Estimates for ideal, clean interfaces

Q: What does estimated r²SCAN+rVV10 give for the Mg3Sb2 (0001)/ZnSe (110) interface?
A: The W_sep is 0.71 J/m^2.

Q: What does estimated r²SCAN+rVV10 give for the NdMg2 (111)/Os (0001) interface?
A: The W_sep is 3.49 J/m^2.

Q: What does estimated r²SCAN+rVV10 give for the YAg (110)/Ti2AlC (0001) interface?
A: The W_sep is 2.85 J/m^2.

Q: What does estimated r²SCAN+rVV10 give for the Pd3B (001)/YNiSb (110) interface (remark: this method failed a lab check: work of separation)?
A: The W_sep is 2.62 J/m^2.

Q: What does estimated r²SCAN+rVV10 give for the ThTe (110)/NdPt2 (110) interface?
A: The W_sep is 2.93 J/m^2.

Task: estimate the estimated r²SCAN+rVV10 result for Ccce AuSn4(010) on P63/mmc Mo2GaC(0001).
Answer: W_sep 3.22 J/m^2

Task: estimate the estimated r²SCAN+rVV10 result for the CoSn (10-10)/AgGaS2 (110) interface (remark: this method failed a lab check: work of separation).
Answer: W_sep 1.62 J/m^2

Q: What does estimated r²SCAN+rVV10 give for P63/mmc Ru(0001) on P3221 SiO2(10-11) (remark: this method failed a lab check: work of separation)?
A: The W_sep is 2.36 J/m^2.